Machine-learning estimates for known or invented materials (not simulated directly).

Q: What does ML-DFT-r2SCAN give for cubic Cr₅MnSe₈ in F4̄3m?
A: The maximum phonon frequency is 280 cm⁻¹.

Task: estimate the ML-r2SCAN+U result for hexagonal Bi₃Ca₅O₁₂Cl in P6₃.
Answer: maximum phonon frequency 682 cm⁻¹

Task: estimate the ML-DFT-r2SCAN result for orthorhombic SrGeAsP in I2₁2₁2₁.
Answer: maximum phonon frequency 369 cm⁻¹

Task: estimate the ML-r2SCAN+U result for tetragonal GaMoO₉P₂ in P4/ncc.
Answer: maximum phonon frequency 1276 cm⁻¹

Task: estimate the ML-r2SCAN+U result for monoclinic Na₃NiCO₇As in P2₁/m.
Answer: maximum phonon frequency 1494 cm⁻¹

Q: What does ML-DFT-r2SCAN give for beta-AlNaO₂?
A: The maximum phonon frequency is 930 cm⁻¹.

Q: What does ML-DFT-r2SCAN give for MnMo3 in P2/m?
A: The maximum phonon frequency is 293 cm⁻¹.

Task: estimate the ML-DFT-r2SCAN result for orthorhombic Mo₄Cr₃ in Immm.
Answer: maximum phonon frequency 325 cm⁻¹

Task: estimate the ML-r2SCAN+U result for orthorhombic MnS₂O₄Os₂F₁₂ in Fdd2.
Answer: maximum phonon frequency 1244 cm⁻¹

Task: estimate the ML-DFT-r2SCAN result for rhombohedral MgK₆F₈ in R3̄.
Answer: maximum phonon frequency 453 cm⁻¹

Q: What does ML-DFT-r2SCAN give for triclinic ThCa₂AsP₂O₁₁ in P1?
A: The maximum phonon frequency is 1146 cm⁻¹.

Q: What does ML-r2SCAN+rVV10 give for monoclinic PO₅As in P2₁/c?
A: The maximum phonon frequency is 1236 cm⁻¹.

Task: estimate the ML-DFT-r2SCAN result for monoclinic ZnNd₂O₄ in C2/m.
Answer: maximum phonon frequency 715 cm⁻¹

Q: What does ML-DFT-r2SCAN give for triclinic ZrSi₂Pb₃Se₃O₆ in P1̄?
A: The maximum phonon frequency is 1036 cm⁻¹.

Q: What does ML-DFT-r2SCAN give for Fr5CuSb2 in Imma?
A: The maximum phonon frequency is 223 cm⁻¹.

Task: estimate the ML-r2SCAN+U result for CuPdO3 in C2/m.
Answer: maximum phonon frequency 659 cm⁻¹

Q: What does ML-r2SCAN+U give for monoclinic InFeLa₂O₆ in P2₁/c?
A: The maximum phonon frequency is 641 cm⁻¹.

Q: What does ML-DFT-r2SCAN give for monoclinic InSeO₄F in C2/c?
A: The maximum phonon frequency is 987 cm⁻¹.

Q: What does ML-r2SCAN+rVV10 give for monoclinic CoAsS₃ in C2/m?
A: The maximum phonon frequency is 413 cm⁻¹.

Task: estimate the ML-r2SCAN+U result for tetragonal Pd₂Cu₂O₃ in I4₁/amd.
Answer: maximum phonon frequency 671 cm⁻¹

Q: What does ML-DFT-r2SCAN give for cubic Sn₄Cu₃SrO₁₂ in Im3̄?
A: The maximum phonon frequency is 703 cm⁻¹.

Q: What does ML-r2SCAN+rVV10 give for tetragonal HgTl₄Br₆ in P4/mnc?
A: The maximum phonon frequency is 194 cm⁻¹.

Q: What does ML-r2SCAN+rVV10 give for hexagonal CuCa₄P₃ in P6₃/mmc?
A: The maximum phonon frequency is 356 cm⁻¹.

Task: estimate the ML-DFT-r2SCAN result for monoclinic Be₂Si₂As₃P in C2.
Answer: maximum phonon frequency 578 cm⁻¹